# Learned estimates of DFT results (not first-principles results)

formula; functional; remark; Young's modulus [GPa]
non-crystalline hafnium aluminum zinc oxynitride (Hf₀.₆₂Al₀.₂₈Zn₀.₁O₀.₇₀₄N₀.₇₀₄); ML-r2SCAN+rVV10; a learned potential made the glass; 161
non-crystalline Al₀.₃₉Sc₀.₃₈Y₀.₂₃Ox; ML-r2SCAN+rVV10; a learned potential made the glass; 130
non-crystalline Hf₀.₅Zr₀.₃₁Lu₀.₁₂Si₀.₀₇O₁.₉₄; ML-r2SCAN+rVV10; a learned potential made the glass; 136
non-crystalline W₀.₆₁La₀.₂₆Nb₀.₁₃O₂.₅₄; ML-r2SCAN+rVV10; a learned potential made the glass; 42.3
non-crystalline silicon titanium boron aluminum oxynitride (Si₀.₉₃Ti₀.₀₃B₀.₀₂Al₀.₀₂O₀.₂₈₃N₁.₁₃₁); ML-r2SCAN+rVV10; a learned potential made the glass; 221
non-crystalline Sn₀.₅₁B₀.₃₂Zr₀.₀₉Ga₀.₀₈O₁.₈; ML-r2SCAN+rVV10; a learned potential made the glass; 107
non-crystalline Co₀.₄₈B₀.₄₃Hf₀.₀₉; ML-r2SCAN meta-GGA; "a learned potential made the glass; the modulus is about 15% above a fully relaxed glass's"; 223
non-crystalline S₀.₄₄Ge₀.₂₄Te₀.₂₁Se₀.₁₁; ML-r2SCAN+rVV10; a learned potential made the glass; 15.5
non-crystalline zirconium lanthanum oxynitride (Zr₀.₉La₀.₁O₁.₂₃₂N₀.₄₇₉); ML-r2SCAN+rVV10; a learned potential made the glass; 138
non-crystalline Ta₀.₅₁Al₀.₂₄Bi₀.₂₅O₂.₀₁; ML-r2SCAN+rVV10; a learned potential made the glass; 82
non-crystalline Si₀.₅₁Li₀.₂₈B₀.₂₁O₁.₄₈; ML-r2SCAN+rVV10; a learned potential made the glass; 58
non-crystalline La-B (50 at.% B, balance La); ML-r2SCAN meta-GGA; "a learned potential made the glass; the modulus is about 15% above a fully relaxed glass's"; 42.4
non-crystalline Se₀.₄₈Te₀.₃₄P₀.₁Al₀.₀₈; ML-r2SCAN+rVV10; a learned potential made the glass; 18.0
amorphous Si85Te15 oxide; ML-r2SCAN+rVV10; a learned potential made the glass; 60
a-Co₀.₆₃Fe₀.₂₁B₀.₁₆; ML-r2SCAN meta-GGA; "a learned potential made the glass; the modulus is about 15% above a fully relaxed glass's"; 172
non-crystalline Zn₀.₅₆Hf₀.₃₇La₀.₀₇O₁.₄₁; ML-r2SCAN+rVV10; a learned potential made the glass; 108
amorphous N75Si15B10 oxide; ML-r2SCAN+rVV10; a learned potential made the glass; 39.5
non-crystalline Ta₀.₄₂La₀.₂₄Al₀.₁₇Ti₀.₁₇O₂; ML-r2SCAN+rVV10; a learned potential made the glass; 98
a-Co₀.₇₃Mo₀.₁₇B₀.₁; ML-r2SCAN meta-GGA; "a learned potential made the glass; the modulus is about 15% above a fully relaxed glass's"; 171
non-crystalline Al₀.₃₉Hf₀.₃₇Sc₀.₁₃Si₀.₁₁O₁.₇₄; ML-r2SCAN+rVV10; a learned potential made the glass; 138
amorphous Fe65B29C3Ta3; ML-r2SCAN meta-GGA; "a learned potential made the glass; the modulus is about 15% above a fully relaxed glass's"; 206
amorphous Hf66Cu34 oxide; ML-r2SCAN+rVV10; a learned potential made the glass; 129
amorphous Al58Lu42 oxynitride with 56% N; ML-r2SCAN+rVV10; a learned potential made the glass; 153
amorphous Hf84La8Y8 oxide; ML-r2SCAN+rVV10; a learned potential made the glass; 139
a-Fe₀.₅₅B₀.₂₃Co₀.₂Al₀.₀₂; ML-r2SCAN meta-GGA; "a learned potential made the glass; the modulus is about 15% above a fully relaxed glass's"; 184
amorphous Mo48Ni52; ML-r2SCAN meta-GGA; "a learned potential made the glass; the modulus is about 15% above a fully relaxed glass's"; 162
non-crystalline aluminum silicon boron oxynitride (Al₀.₅Si₀.₃₃B₀.₁₇O₁.₃₈₂N₀.₁₈₈); ML-r2SCAN+rVV10; a learned potential made the glass; 109
amorphous Ge12Sb7Ga7In74; ML-r2SCAN+rVV10; a learned potential made the glass; 40.8
non-crystalline B₀.₉₂Al₀.₀₈Ox; ML-r2SCAN+rVV10; a learned potential made the glass; 35.5
non-crystalline Ti₀.₆Al₀.₂Hf₀.₂O₁.₉; ML-r2SCAN+rVV10; a learned potential made the glass; 137
a-Fe₀.₅₆B₀.₂₈Co₀.₀₉Hf₀.₀₇; ML-r2SCAN meta-GGA; "a learned potential made the glass; the modulus is about 15% above a fully relaxed glass's"; 187
a-Fe₀.₈₇B₀.₀₈Co₀.₀₅; ML-r2SCAN meta-GGA; "a learned potential made the glass; the modulus is about 15% above a fully relaxed glass's"; 153